Estimated by a model fitted to DFT

- monoclinic HfO₂ (P2₁/c), defect pair of the Li interstitial and the Cu interstitial: ML-HSE06 (remark: shallow levels aren't counted) trap level Et − Ev (0/-2) 5.6 eV
- Si2N2O (Cmc21), Al on Si's site next to Mo on Si's site: ML-estimated HSE06 (remark: shallow levels aren't counted) trap level Et − Ev (-1/-2) 5.45 eV
- zircon-type HfSiO₄, defect pair of a Sb-on-Hf substitution and a Mo-on-Si substitution: ML-estimated HSE06 (remark: shallow levels aren't counted) trap level Et − Ev (+1/-1) 4.15 eV
- anatase TiO₂, defect pair of the Ni interstitial and the Be interstitial: ML-predicted HSE06 (remark: shallow levels aren't counted) trap level Et − Ev (+4/+3) 2.28 eV
- alpha-Al₂O₃, defect pair of the F interstitial and the Cu interstitial: surrogate HSE06 (remark: shallow levels aren't counted) trap level Et − Ev (+2/+1) 1.35 eV
- CuAu-I ordered InGaAs2 (P-4m2), Ti on In's site next to interstitial H, an ordered alloy: surrogate HSE06 (remark: shallow levels aren't counted) trap level Et − Ev (+2/0) 0.47 eV
- wurtzite ZnO, defect pair of a Na-on-Zn substitution and a Mo-on-Zn substitution: ML-HSE06 (remark: shallow levels aren't counted) trap level Et − Ev (+2/+1) 1.28 eV
- cubic MgO (Fm-3m), defect pair of a Sr-on-Mg substitution and a Sc-on-Mg substitution: ML-HSE06 (remark: shallow levels aren't counted) trap level Et − Ev (+1/0) 6.18 eV
- zinc-blende InP (F-43m), Ga on P's site next to interstitial Mn: ML-HSE06 (remark: shallow levels aren't counted) trap level Et − Ev (+1/0) 0.56 eV
- h-BN, defect pair of a Sb-on-B substitution and a Na-on-B substitution: estimated HSE06 (remark: shallow levels aren't counted) trap level Et − Ev (0/-1) 3.6 eV
- monoclinic ZrO2 (P21/c), Ga on O's site next to Sc on Zr's site: ML-estimated HSE06 (remark: shallow levels aren't counted) trap level Et − Ev (-1/-2) 3.52 eV
- wurtzite AlN (P6₃mc), defect pair of the Na interstitial and a Ge-on-Al substitution: surrogate HSE06 (remark: shallow levels aren't counted) trap level Et − Ev (0/-1) 5.42 eV
- tetragonal rutile SnO₂, defect pair of an O-on-Sn antisite and an Ag-on-Sn substitution: ML-predicted HSE06 (remark: shallow levels aren't counted) trap level Et − Ev (-1/-2) 2.03 eV
- HfZrO4 (Pc), interstitial Be next to interstitial N, an ordered alloy: estimated HSE06 (remark: shallow levels aren't counted) trap level Et − Ev (+1/-1) 4.57 eV
- rhombohedral LaAlO₃ (R-3c), defect pair of a Zr-on-La substitution and a Fe-on-Al substitution: ML-HSE06 (remark: shallow levels aren't counted) trap level Et − Ev (+3/+2) 0.32 eV
- molybdenite (MoS₂) (P6₃/mmc), defect pair of a Zn-on-Mo substitution and a Fe-on-Mo substitution: surrogate HSE06 (remark: shallow levels aren't counted) trap level Et − Ev (0/-1) 0.32 eV
- β-Ga2O3 (C2/m), Nb on Ga's site next to interstitial Ga: ML-estimated HSE06 (remark: shallow levels aren't counted) trap level Et − Ev (+5/+3) 2.02 eV
- cubic Sc2O3 (Ia-3), Cl on O's site next to Zr on Sc's site: ML-HSE06 (remark: shallow levels aren't counted) trap level Et − Ev (+4/+2) 0.05 eV
- cubic Y2O3 (Ia-3), Zn on Y's site next to interstitial C: ML-HSE06 (remark: shallow levels aren't counted) trap level Et − Ev (0/-1) 3.3 eV
- low quartz (SiO₂), defect pair of the F interstitial and a Nb-on-Si substitution: ML-estimated HSE06 (remark: shallow levels aren't counted) trap level Et − Ev (+1/0) 0.6 eV
- c-BAs, defect pair of a B vacancy and an As-on-B antisite: ML-predicted HSE06 (remark: shallow levels aren't counted) trap level Et − Ev (+1/0) 0.55 eV
- tetragonal SrTiO3 (I4/mcm), Ba on Sr's site next to interstitial F: ML-HSE06 (remark: shallow levels aren't counted) trap level Et − Ev (+1/0) 0.46 eV
- α-GaN, defect pair of a Ga vacancy and a Ba-on-Ga substitution: ML-predicted HSE06 (remark: shallow levels aren't counted) trap level Et − Ev (+1/0) 0.85 eV
- 4H-SiC, defect pair of the K interstitial and a C vacancy: estimated HSE06 (remark: shallow levels aren't counted) trap level Et − Ev (0/-1) 2.17 eV